Machine-learning estimates, not calculations

Q: What does ML-predicted HSE give for a nearest-neighbor As_Sb–In_Ga pair in zinc-blende gallium antimonide (space group F-43m)?
A: The E_b (positive means attraction) for neutral pair from neutral constituents is 0.11 eV.

Q: What does surrogate HSE give for Pt on Ge's site next to Sb on Ge's site in diamond-cubic Ge (space group Fd-3m)?
A: The E_b (positive means attraction) for neutral pair from neutral constituents is 0.79 eV.

Task: estimate the ML-HSE result for a nearest-neighbor Si_Al–Na_i pair in zinc-blende aluminum arsenide (space group F-43m).
Answer: E_b (positive means attraction) for Si_Al• + Na_i• ⇌ (Si_Al-Na_i)•• -0.4 eV

Task: estimate the ML-estimated HSE result for P on Si's site next to interstitial Si in diamond cubic Si (space group Fd-3m) (remark: shallow levels aren't counted).
Answer: transition level (+/3+) above E_v 0.03 eV

Q: What does estimated r²SCAN give for interstitial nickel diffusion in zirconium silicate (space group I41/amd) (zircon-type, q = +3)?
A: The migration barrier is 0.6 eV.

Q: What does ML-HSE give for a nearest-neighbor Te_Si–Ti_Si pair in 4H-silicon carbide (space group P63mc)?
A: The E_b (positive means attraction) for E_F at the VBM is 0.11 eV.

Task: estimate the ML-HSE result for a vacancy of O next to interstitial K in monoclinic HfO2 (space group P21/c).
Answer: E_b (positive means attraction) for neutral pair from neutral constituents 1.4 eV

Q: What does ML-predicted HSE give for a nearest-neighbor Hf_Ga–Zr_Ga pair in alpha-gallium nitride (remark: shallow levels aren't counted)?
A: The double donor level (+/2+) above E_v is 3.01 eV.